4H-SiC channel with a Ti0.8Mg0.2O1.8 dielectric | ML-r2SCAN with hybrid band edges (remark: a learned potential made the glass; this method failed a lab check) | electron injection barrier -0.35 eV
InAlAs2 channel with a Nb0.7Ge0.3O2.35 dielectric | ML-r2SCAN with hybrid band edges (remark: a learned potential made the glass; this method failed a lab check) | electron injection barrier 0.58 eV
SiGe3 channel with an Al0.5Pd0.5O1.27N0.32 dielectric | ML-r2SCAN with hybrid band edges (remark: a learned potential made the glass; this method failed a lab check) | electron injection barrier 0.82 eV
amorphous Zr0.7Er0.3O1.59N0.18 on GaN | ML-r2SCAN with hybrid band edges (remark: a learned potential made the glass; this method failed a lab check; 4f levels left out) | electron injection barrier 1.19 eV
Ge channel with a Nb0.9Sc0.1O2.4 dielectric | ML-r2SCAN with hybrid band edges (remark: a learned potential made the glass; this method failed a lab check) | electron injection barrier 1.13 eV
GaN channel with a Be0.6Hf0.4O1.4 dielectric | ML-r2SCAN with hybrid band edges (remark: a learned potential made the glass; this method failed a lab check) | electron injection barrier 2.34 eV
amorphous Ta0.7Ca0.3O1.25N0.53 on monolayer WS2 | ML-r2SCAN with hybrid band edges (remark: a learned potential made the glass; this method failed a lab check) | electron injection barrier 1.15 eV
GaN channel with a Zr0.6Tb0.4O1.8 dielectric | ML-r2SCAN with hybrid band edges (remark: a learned potential made the glass; this method failed a lab check; 4f levels left out) | electron injection barrier 1.44 eV
AlGaAs2 channel with a TbN0.39O0.91 dielectric | ML-r2SCAN with hybrid band edges (remark: a learned potential made the glass; this method failed a lab check; 4f levels left out) | electron injection barrier 0.59 eV
4H-SiC channel with a Zr0.9La0.1O1.19N0.51 dielectric | ML-r2SCAN with hybrid band edges (remark: a learned potential made the glass; this method failed a lab check) | electron injection barrier -0.31 eV
amorphous Al0.8Ho0.2O1.29N0.14 on GaN | ML-r2SCAN with hybrid band edges (remark: a learned potential made the glass; this method failed a lab check; 4f levels left out) | electron injection barrier 2.12 eV
Si3Ge channel with a ZrO2 dielectric | ML-r2SCAN with hybrid band edges (remark: a learned potential made the glass; this method failed a lab check) | electron injection barrier 1.32 eV
amorphous Si0.6Zr0.4O1.71N0.19 on 4H-SiC | ML-r2SCAN with hybrid band edges (remark: a learned potential made the glass; this method failed a lab check) | electron injection barrier 1.47 eV
amorphous Y2Si2O7 on GaN | ML-r2SCAN with hybrid band edges (remark: a learned potential made the glass; this method failed a lab check) | electron injection barrier 2.74 eV
4H-SiC channel with a B0.3Sc0.7N dielectric | ML-r2SCAN with hybrid band edges (remark: a learned potential made the glass; this method failed a lab check) | electron injection barrier -0.05 eV
GaN channel with a Hf0.7Nb0.3O2.15 dielectric | ML-r2SCAN with hybrid band edges (remark: a learned potential made the glass; this method failed a lab check) | electron injection barrier 1.22 eV
GaSb channel with a Ta0.9Al0.1O2.4 dielectric | ML-r2SCAN with hybrid band edges (remark: a learned potential made the glass; this method failed a lab check) | electron injection barrier 1.34 eV
Ge channel with a SiN0.52O1.22 dielectric | ML-r2SCAN with hybrid band edges (remark: a learned potential made the glass; this method failed a lab check) | electron injection barrier 3.77 eV
4H-SiC channel with an Al0.5Si0.5O0.7N0.7 dielectric | ML-r2SCAN with hybrid band edges (remark: a learned potential made the glass; this method failed a lab check) | electron injection barrier 1.35 eV
SiGe channel with a Si0.6B0.4O1.8 dielectric | ML-r2SCAN with hybrid band edges (remark: a learned potential made the glass; this method failed a lab check) | electron injection barrier 3.93 eV
Si channel with a B2Si2O7 dielectric | ML-r2SCAN with hybrid band edges (remark: a learned potential made the glass; this method failed a lab check) | electron injection barrier 3.53 eV
Ge channel with a CaO dielectric | ML-r2SCAN with hybrid band edges (remark: a learned potential made the glass; this method failed a lab check) | electron injection barrier 2.00 eV
4H-SiC channel with a Pr0.8Dy0.2O1.29N0.14 dielectric | ML-r2SCAN with hybrid band edges (remark: a learned potential made the glass; this method failed a lab check; 4f levels left out) | electron injection barrier -0.18 eV
amorphous Ba0.7Sr0.3O1 on GaN | ML-r2SCAN with hybrid band edges (remark: a learned potential made the glass; this method failed a lab check) | electron injection barrier 0.72 eV
Ge7Sn channel with a LaN dielectric | ML-r2SCAN with hybrid band edges (remark: a learned potential made the glass; this method failed a lab check) | electron injection barrier 1.21 eV
InP channel with an Al0.9Ti0.1O1.55 dielectric | ML-r2SCAN with hybrid band edges (remark: a learned potential made the glass; this method failed a lab check) | electron injection barrier 2.53 eV
GaP channel with a Si0.9P0.1O2.05 dielectric | ML-r2SCAN with hybrid band edges (remark: a learned potential made the glass; this method failed a lab check) | electron injection barrier 3.39 eV
GaSb channel with a Ca2Sc2O5 dielectric | ML-r2SCAN with hybrid band edges (remark: a learned potential made the glass; this method failed a lab check) | electron injection barrier 2.16 eV
1L-WSe2 channel with an Y0.6Ge0.4O1.24N0.31 dielectric | ML-r2SCAN with hybrid band edges (remark: a learned potential made the glass; this method failed a lab check) | electron injection barrier 1.69 eV
Ge channel with a Ca2In2O5 dielectric | ML-r2SCAN with hybrid band edges (remark: a learned potential made the glass; this method failed a lab check) | electron injection barrier 0.42 eV
GaN channel with a B0.9Ba0.1O1.05N0.26 dielectric | ML-r2SCAN with hybrid band edges (remark: a learned potential made the glass; this method failed a lab check) | electron injection barrier 3.74 eV
AlGaAs2 channel with a Si0.8Ga0.2O1.9 dielectric | ML-r2SCAN with hybrid band edges (remark: a learned potential made the glass; this method failed a lab check) | electron injection barrier 1.83 eV